{"compound": "monoclinic RhCoCsSe₃", "space_group": "P2₁/m", "method": "ML-r2SCAN+rVV10", "remark": "without LO-TO splitting", "maximum zone-center phonon frequency (no LO-TO splitting) [1/cm]": 266}
{"compound": "tetragonal IrSr₃O₅", "space_group": "I4/mcm", "method": "ML-r²SCAN", "remark": "without LO-TO splitting", "maximum zone-center phonon frequency (no LO-TO splitting) [1/cm]": 754}
{"compound": "triclinic Bi₄Sr₇Ba₇S₂₀", "space_group": "P1", "method": "ML-HSE", "remark": "without LO-TO splitting", "maximum zone-center phonon frequency (no LO-TO splitting) [1/cm]": 293}
{"compound": "monoclinic Be₂MgTe₃", "space_group": "Cc", "method": "ML-r2SCAN+rVV10", "remark": "without LO-TO splitting", "maximum zone-center phonon frequency (no LO-TO splitting) [1/cm]": 467}
{"compound": "monoclinic Ni₃Mo₂O₁₁Se", "space_group": "C2/m", "method": "ML-r²SCAN", "remark": "without LO-TO splitting", "maximum zone-center phonon frequency (no LO-TO splitting) [1/cm]": 971}
{"compound": "monoclinic MnPtLa₂O₆", "space_group": "C2/m", "method": "ML-r2SCAN+U", "remark": "without LO-TO splitting", "maximum zone-center phonon frequency (no LO-TO splitting) [1/cm]": 627}
{"compound": "monoclinic HfZr₃Pb₄O₁₂", "space_group": "Pm", "method": "ML-r²SCAN", "remark": "without LO-TO splitting", "maximum zone-center phonon frequency (no LO-TO splitting) [1/cm]": 766}
{"compound": "tetragonal Ge₇Mn₄O₁₂", "space_group": "I4₁/amd", "method": "ML-r2SCAN+U", "remark": "without LO-TO splitting", "maximum zone-center phonon frequency (no LO-TO splitting) [1/cm]": 704}
{"compound": "tetragonal ordered Cd₀.₅Zn₀.₅As₂", "space_group": "P4₁", "method": "ML-r2SCAN+rVV10", "remark": "without LO-TO splitting", "maximum zone-center phonon frequency (no LO-TO splitting) [1/cm]": 272}
{"compound": "monoclinic NbFrCl₆", "space_group": "C2/c", "method": "ML-r2SCAN+rVV10", "remark": "without LO-TO splitting", "maximum zone-center phonon frequency (no LO-TO splitting) [1/cm]": 368}
{"compound": "rhombohedral Sc₂SiMo₂P", "space_group": "R-3m", "method": "ML-r²SCAN", "remark": "without LO-TO splitting", "maximum zone-center phonon frequency (no LO-TO splitting) [1/cm]": 402}
{"compound": "Zn3V2O8", "space_group": "P-1", "method": "ML-r²SCAN", "remark": "without LO-TO splitting", "maximum zone-center phonon frequency (no LO-TO splitting) [1/cm]": 925}
{"compound": "Te12O29", "space_group": "I-4m2", "method": "ML-r²SCAN", "remark": "without LO-TO splitting", "maximum zone-center phonon frequency (no LO-TO splitting) [1/cm]": 846}
{"compound": "InAl3P4", "space_group": "P-43m", "method": "ML-r²SCAN", "remark": "without LO-TO splitting", "maximum zone-center phonon frequency (no LO-TO splitting) [1/cm]": 436}
{"compound": "triclinic Ru₂Sr₃O₉", "space_group": "P-1", "method": "ML-r²SCAN", "remark": "without LO-TO splitting", "maximum zone-center phonon frequency (no LO-TO splitting) [1/cm]": 812}
{"compound": "monoclinic KNO₂ (potassium nitrite)", "space_group": "Cm", "method": "ML-r²SCAN", "remark": "without LO-TO splitting", "maximum zone-center phonon frequency (no LO-TO splitting) [1/cm]": 1388}